ML-r2SCAN predicts that monoclinic GaZn<sub>6</sub> in C2/c has a bulk resistivity at room temperature of 10 μΩ cm.
ML-PBEsol + spin-orbit coupling predicts that tetragonal Al<sub>2</sub>CuY<sub>2</sub> in I4mm has a bulk resistivity at room temperature of 57 μΩ cm.
ML-r2SCAN gives tetragonal Ca<sub>3</sub>Fe<sub>3</sub>Ge<sub>6</sub>Pt<sub>10</sub> in I4/mmm a bulk resistivity at room temperature of 71 μΩ cm.
ML-PBEsol predicts that monoclinic AuAgGa<sub>2</sub>In in Pm has a bulk resistivity at room temperature of 14 μΩ cm.
ML-r2SCAN predicts that cubic Hf<sub>4</sub>ON<sub>3</sub> in Pm-3m has a bulk resistivity at room temperature of 22 μΩ cm.
ML-r2SCAN gives Ca8AlZn7In in C2/m a bulk resistivity at room temperature of 46 μΩ cm.
ML-r2SCAN gives orthorhombic Ni<sub>3</sub>Sc<sub>2</sub>Y<sub>8</sub>As<sub>10</sub>P<sub>2</sub> in Cmcm a bulk resistivity at room temperature of 45 μΩ cm.
ML-r2SCAN predicts that YCuGe2 in I4/mmm has a bulk resistivity at room temperature of 32 μΩ cm.
ML-r2SCAN predicts that monoclinic Ba<sub>2</sub>NbZr in P2<sub>1</sub>/m has a bulk resistivity at room temperature of 107 μΩ cm.
ML-r2SCAN predicts that trigonal Ni<sub>9</sub>Ga<sub>4</sub>Al<sub>3</sub>B<sub>2</sub> in P-3m1 has a bulk resistivity at room temperature of 18 μΩ cm.
ML-r2SCAN predicts that Mg15Sc3Zn7Ni2Sn21 in P63/mmc has a bulk resistivity at room temperature of 50 μΩ cm.
ML-r2SCAN gives tetragonal Sr<sub>12</sub>Ba<sub>6</sub>Te<sub>6</sub>C<sub>4</sub>N<sub>11</sub> in I4/mmm a bulk resistivity at room temperature of 105 μΩ cm.
ML-r2SCAN gives hexagonal Co<sub>2</sub>FeSr<sub>3</sub>SiGe<sub>2</sub> in P-6m2 a bulk resistivity at room temperature of 59 μΩ cm.
ML-r2SCAN gives ScZrN2 in R-3m a bulk resistivity at room temperature of 12 μΩ cm.
ML-r2SCAN gives trigonal BeMgBN in P-3m1 a bulk resistivity at room temperature of 48 μΩ cm.
ML-PBEsol gives hexagonal Sc<sub>3</sub>YAs<sub>2</sub>Se<sub>2</sub> in P6<sub>3</sub>mc a bulk resistivity at room temperature of 26 μΩ cm.